Machine-learning estimates, not calculations

Formula	Theory	Remark	Interfacial work of separation [J m⁻²]
Bi₂Ir₂O₇ (111) deposited on HfGe₂ (010)	estimated r2SCAN+rVV10	-	3.43
MgCu₂ (100) deposited on Hf₂S (0001)	estimated r2SCAN+rVV10	-	3.29
ScRh₃ (100) deposited on BaSrTi₂O₆ (110) [perovskite (100)]	estimated r2SCAN+rVV10	this method failed a lab check: work of separation	2.81
P21/c Co2Al9(101) on P63/mmc Ru(0001)	estimated r2SCAN+rVV10	-	4.23
PdCoO₂ (0001) deposited on LaH₂ (111)	estimated r2SCAN+rVV10	-	4.94
P63/mmc Co(0001) on P63/m LaBr3(10-10)	estimated r2SCAN+rVV10	this method failed a lab check: work of separation	0.5
Rh (111)/WSi-terminated W₅Si₃ (110)	estimated r2SCAN+rVV10	this method has passed no lab check, and failed one on pairs that react	5.23
Fm-3m TiC(100) on Pa-3 ZnSe2(100)	estimated r2SCAN+rVV10	this method failed a lab check: work of separation	1.17
Nb (110)/NbB (010)	estimated r2SCAN+rVV10	this method has passed no lab check, and failed one on pairs that react	4.44
CrO₂ (110) deposited on TaB (010)	estimated r2SCAN+rVV10	-	3.82
Cu₃Au (110) deposited on Na (110)	estimated r2SCAN+rVV10	-	1.62
Au (111) deposited on BaS₃ (101)	estimated r2SCAN+rVV10	this method failed a lab check: work of separation	0.86
V₂Se₉ (110) deposited on Pb₂OClF (010)	estimated r2SCAN+rVV10	-	0.45
Im-3m W(100) on R-3m RbNdSe2(10-14)	estimated r2SCAN+rVV10	this method failed a lab check: work of separation	1.67
Cs₂GeF₆ (110) deposited on HoNiSb (110)	estimated r2SCAN+rVV10	-	0.7
Co (0001)/YSi (111)	estimated r2SCAN+rVV10	this method has passed no lab check, and failed one on pairs that react	3.08
TaNi₂ (001) deposited on Ca₃VN₃ (001)	estimated r2SCAN+rVV10	this method failed a lab check: work of separation	2.69
MgAu (110) deposited on TaP (101)	estimated r2SCAN+rVV10	-	2.07
YGe (010) deposited on YPt₂ (110)	estimated r2SCAN+rVV10	-	2.96
LaCd (100) deposited on LaCu₂ (10-10)	estimated r2SCAN+rVV10	-	2.63
Ca (111)/AlPO₄ (10−12)	estimated r2SCAN+rVV10	this method failed a lab check: a work of adhesion's change between two substrates	1.66
R-3m Sr2NBr(10-14) on I-42m Cu2HgSiTe4(110)	estimated r2SCAN+rVV10	-	0.83
Pd (100) deposited on LaMg₂ (100)	estimated r2SCAN+rVV10	-	3.9
NiSi₂ (110) deposited on La₂Zr₂O₇ (110)	estimated r2SCAN+rVV10	this method failed a lab check: work of separation	0.92
NbSi₂ (0001) deposited on Ag (110)	estimated r2SCAN+rVV10	-	2.42
TiSi₂ (021) (Cmcm) deposited on YGe₃ (001)	estimated r2SCAN+rVV10	-	1.88
V₅Si₃ (101) deposited on SrCaSn (100)	estimated r2SCAN+rVV10	this method failed a lab check: work of separation	1.79
Ac (100) deposited on PbI₂ (0001) [4H polytype]	estimated r2SCAN+rVV10	this method failed a lab check: work of separation	1.04
Pb (100) deposited on TiGe₂ (010)	estimated r2SCAN+rVV10	-	1.17
Fm-3m Al(111) on F-43m BAs(100)	estimated r2SCAN+rVV10	this method failed a lab check: work of separation	1.71
Fd-3m LiZn(100) on Pn-3m SiC2N4(100)	estimated r2SCAN+rVV10	this method failed a lab check: work of separation	1.64
Zr₅Si₃ (10-10) deposited on Pt (100)	estimated r2SCAN+rVV10	-	5.84